Task: estimate the ML-r²SCAN result for Zr2Sc2Cr4HgSe10 (space group R3m).
Answer: charge-current spin polarization Pj 31 %